Estimated by a model fitted to DFT

1. AlN in P63mc, Sc migration by the interstitial mechanism, wurtzite, charge +1: ML-predicted r2SCAN migration barrier 1.67 eV
2. gallium(III) antimonide, germanium interstitial migration, net charge 0: ML-estimated r2SCAN migration barrier 0.59 eV
3. titanium mononitride, V_Ti-mediated C_Ti diffusion: ML-estimated r2SCAN migration barrier 3.45 eV
4. polar orthorhombic hafnium dioxide, tungsten interstitial migration, triply positive: surrogate r2SCAN migration barrier 3.01 eV